Estimates for ideal, clean interfaces

a CaCu5-type YCo5(0001)/cubic ZrIr3(111) stack was studied in surrogate r2SCAN+rVV10, where its ideal work of separation equals 4.59 J m⁻².
Within surrogate r2SCAN+rVV10, a hexagonal Ru(10-10)/hexagonal Na3Sb(0001) stack (remark: this method failed a lab check: work of separation) is found to have an ideal work of separation of 1.48 J m⁻².
a fcc Pd(110)/C15 ZrW2(110) stack was studied in surrogate r2SCAN+rVV10, where its ideal work of separation equals 5.99 J m⁻².
Within surrogate r2SCAN+rVV10, a bcc W(110)/cubic PbS(111) stack (remark: this method failed a lab check: work of separation) is found to have an ideal work of separation of 0.81 J m⁻².
Within surrogate r2SCAN+rVV10, a monoclinic Pt5Se4(001)/cubic K2Pt(111) stack (remark: this method failed a lab check: work of separation) is found to have an ideal work of separation of 0.74 J m⁻².
Within surrogate r2SCAN+rVV10, a cubic FeRh(100)/orthorhombic LiC(112) stack (remark: this method failed a lab check: work of separation) is found to have an ideal work of separation of 1.97 J m⁻².
Within surrogate r2SCAN+rVV10, an orthorhombic SrZnO2(001)/tetragonal La2Pd2O5(100) stack is found to have an ideal work of separation of 1.67 J m⁻².
an orthorhombic antiperovskite Sr3SiO(100)/cubic K2SnCl6(110) stack was studied in surrogate r2SCAN+rVV10, where its ideal work of separation equals 1.38 J m⁻².
Within surrogate r2SCAN+rVV10, a TaN(10-11) [P-6m2]/fluorite-type PtIn2(111) stack is found to have an ideal work of separation of 3 J m⁻².
Within surrogate r2SCAN+rVV10, Pm-3n Nb3Pt(110) on I41/amd Sn(101) is found to have an ideal work of separation of 3.44 J m⁻².
Within surrogate r2SCAN+rVV10, an A15 Nb3Au(111)/rhombohedral Bi3Se4(0001) stack is found to have an ideal work of separation of 3 J m⁻².
Within surrogate r2SCAN+rVV10, a hexagonal Be(0001)/Pu2C3-type Y2C3(110) stack is found to have an ideal work of separation of 2.37 J m⁻².
Within surrogate r2SCAN+rVV10, Pnma CaSnO3(010) on Immm RbO(001) is found to have an ideal work of separation of 0.5 J m⁻².
Within surrogate r2SCAN+rVV10, a tetragonal CoPt(001)/c-BN(110) stack (remark: this method failed a lab check: work of separation) is found to have an ideal work of separation of 2.5 J m⁻².
Within surrogate r2SCAN+rVV10, an antiperovskite Ti3AlN(110)/tetragonal CuAl2(110) stack is found to have an ideal work of separation of 3.75 J m⁻².
Ce(001) bonded to orthorhombic perovskite-structured CaTiO3(001) was studied in surrogate r2SCAN+rVV10 (remark: this method failed a lab check: a work of adhesion's change between two substrates), where its ideal work of separation equals 2.03 J m⁻².
an orthorhombic HfSi(001)/AuCu3-type TmIn3(100) stack was studied in surrogate r2SCAN+rVV10, where its ideal work of separation equals 2.15 J m⁻².
Within surrogate r2SCAN+rVV10, a cubic ScPt3(111)/cubic Ba2MgWO6(111) stack (remark: this method failed a lab check: work of separation) is found to have an ideal work of separation of 2.01 J m⁻².
Im-3m Nb(110) on Fm-3m Co2MnGe(110) was studied in surrogate r2SCAN+rVV10, where its ideal work of separation equals 4.52 J m⁻².
Within surrogate r2SCAN+rVV10, Cmcm TaB(010) on Pm-3n V3Si(100) is found to have an ideal work of separation of 5.67 J m⁻².
a C49 ZrSi2(021)/hexagonal Tc(10-11) stack was studied in surrogate r2SCAN+rVV10, where its ideal work of separation equals 4.58 J m⁻².
an orthorhombic CoGe2(110)/CrB-type TaB(010) stack was studied in surrogate r2SCAN+rVV10, where its ideal work of separation equals 4.72 J m⁻².
Within surrogate r2SCAN+rVV10, P-3m1 MgBr2(0001) on P212121 BeO2H2(001) is found to have an ideal work of separation of 0.18 J m⁻².
Within surrogate r2SCAN+rVV10, Fd-3m ScNi2(110) on Im-3m Cr(110) is found to have an ideal work of separation of 4.26 J m⁻².